Estimated by a model fitted to DFT

I41/amd YSi2(103) on Fm-3m Al(110) was studied in ML-estimated r²SCAN+rVV10, where its W_sep equals 1.45 J m⁻². ZrTe(10-10) [P-6m2]/GaAs(110) [F-43m] was studied in ML-estimated r²SCAN+rVV10 (remark: this method failed a lab check: work of separation), where its W_sep equals 0.47 J m⁻². Within ML-estimated r²SCAN+rVV10, Ti3Se4(10-10) [P63/m]/Ni2Si(001) [Pnma] is found to have a W_sep of 2.16 J m⁻². Rh(111) [Fm-3m]/PbF2(111) [Fm-3m] was studied in ML-estimated r²SCAN+rVV10 (remark: this method failed a lab check: work of separation), where its W_sep equals 0.82 J m⁻². Within ML-estimated r²SCAN+rVV10, Cu3Al(001) [Pmmn]/La(0001) [P63/mmc] is found to have a W_sep of 2.57 J m⁻². Sb(0001) [R-3m]/LiNbO2(0001) [P63/mmc] was studied in ML-estimated r²SCAN+rVV10 (remark: this method failed a lab check: work of separation), where its W_sep equals 0.51 J m⁻². YSi2(11-20) [P6/mmm]/VNi3(001) [I4/mmm] was studied in ML-estimated r²SCAN+rVV10, where its W_sep equals 3.4 J m⁻². Within ML-estimated r²SCAN+rVV10, Fd-3m HfMo2(100) on F-43m ZnS(110) (remark: this method failed a lab check: work of separation) is found to have a W_sep of 2.38 J m⁻².